Surrogate-model predictions

| Formula | Space group | System | Method | Binding energy (positive if they attract) (Fe_Ga(0) + P_O(+4) → Fe_Ga–P_O(+4)) [eV] |
|---|---|---|---|---|
| β-Ga2O3 | C2/m | Fe on Ga's site next to P on O's site | ML-predicted HSE06 | 0.74 |